| compound | method | interfacial energy [J/m2] |
|---|---|---|
| Ta on top of ZnS(110) | ML-r2SCAN meta-GGA | 0.14 |
| YTe on top of AlSb(001) | ML-r2SCAN meta-GGA | -0.11 |
| NbCr2 on top of β-Ga2O3(001) | ML-r2SCAN meta-GGA | -0.22 |
| ZrCr2 on top of Si(111), with Be segregated at the interface | ML-r2SCAN meta-GGA | -0.33 |
| Pd2Ge on InGaP2(110) | ML-r2SCAN meta-GGA | 0.74 |
| CaSi on GaN(000-1) | ML-r2SCAN meta-GGA | 0.87 |
| ScSi on top of InGaAs2(001) | ML-r2SCAN meta-GGA | -0.30 |
| Hf2Cu on top of GaN(0001) | ML-r2SCAN meta-GGA | -1.13 |
| YRh on diamond(001) | ML-r2SCAN meta-GGA | 3.29 |
| Ti2AlN on top of Ga2AsSb(001) | ML-r2SCAN meta-GGA | -0.35 |
| NiB on top of ZnO(000-1) | ML-r2SCAN meta-GGA | 0.87 |
| CaAu5 on α-Ga2O3(0001) | ML-r2SCAN meta-GGA | -0.43 |